According to ML-r2SCAN+rVV10 with HSE06 band edges, monolayer h-BN in contact with As (0001) (remark: this method failed a lab check) has a φBn of 3.28 eV.